1L ZrNCl contacted by Cu(111) was studied in ML-r2SCAN+rVV10, where its unrelaxed work of separation W_sep equals 0.37 J m⁻².
Within ML-r2SCAN, Cr2TiO8 [Pmn21] is found to have a high-frequency relative permittivity of 4.55.
Within ML-r2SCAN+rVV10, EuAg₂SnS₄ [I222, no. 23] is found to have a hole effective mass mp* of 3.22 m₀.
Vacancy-mediated O self-diffusion in SbOP [P2₁/c, no. 14] (ion charge: -2, path: the easiest) was studied in ML-HSE06 on a learned potential's paths, where its activation barrier for hopping equals 0.75 eV.
Within ML-r2SCAN+rVV10, MnO₂(100) with a Co₂B(110) overlayer (remark: this method failed a lab check) is found to have a W_sep of 3.01 J m⁻².
Si(111) covered by Be₅Au, with segregated Ga was studied in ML-r2SCAN with HSE06 band edges (remark: this method failed a lab check), where its n-SBH equals 0.67 eV.
Within ML-r2SCAN, RbCa2S4 [I-4] is found to have an estimated band gap of 0.67 eV.
Within ML-r2SCAN with hybrid band edges, amorphous Ge0.7Zr0.3O2 on 4H-SiC (remark: a learned potential made the glass; this method failed a lab check) is found to have a conduction band offset (CBO, Ge₀.₇Zr₀.₃O₂ minus 4H-SiC) of 0.41 eV.
Within ML-r2SCAN, CdTa in contact with a-HfSiO₄ (remark: a learned potential made the glass; this method failed a lab check) is found to have an effective work function of the metal on the dielectric of 3.98 eV.
C10H8ClN3S2Zn [P-1] was studied in ML-r2SCAN+rVV10, where its hole effective mass mp* equals 7.6 m₀.
Within ML-r2SCAN with HSE06 band edges, Hᵢ in MgZrN₂ [I4₁/amd, no. 141] (remark: further charges may be stable) is found to have a transition level ε(0/+) measured from the VBM of 1.60 eV.
In0.125Ga0.875As0.6875P0.3125/In0.5Al0.25Ga0.25P on AlAs(001) was studied in ML-HSE06 + spin-orbit coupling (remark: this method failed a lab check), where its CBO (In₀.₅Al₀.₂₅Ga₀.₂₅P − In₀.₁₂₅Ga₀.₈₇₅As₀.₆₈₇₅P₀.₃₁₂₅) equals 0.27 eV.